Estimates for ideal, clean interfaces

hexagonal InN(10-10) covered by chalcopyrite CaGeN2(110)
functional: ML-predicted r2SCAN+rVV10
W_sep: 1.27 J m⁻²